Machine-learning estimates for known or invented materials (not calculations).

an ML model of a learned potential run on amorphous SiO2-Al2O3-TiO2 (molar ratio 84.2:9.3:6.6) finished: volumetric mass density = 2.26 g/cm³